Learned estimates of DFT results for real and hypothetical materials:

When Au_Ga in Sr3Ga2P4 (space group No. 15) is calculated with ML-r²SCAN with HSE06 band edges (remark: further charges may be stable), the (0/-) acceptor level above the valence band is 0.5 eV. We ran ML-r²SCAN+rVV10 with HSE06 band edges on As_Te in antifluorite Na2Te (remark: further charges may be stable) and found that its (0/-) acceptor level above the valence band is 1.6 eV. When O_i in Sr2TiO4 (space group No. 62) is calculated with ML-HSE06 (remark: further charges may be stable), the (0/-) acceptor level above the valence band is 2.8 eV. We ran ML-HSE06 on Cr_Si in SrSi2O5 (space group No. 47) (remark: further charges may be stable) and found that its (0/-) acceptor level above the valence band is 3.2 eV.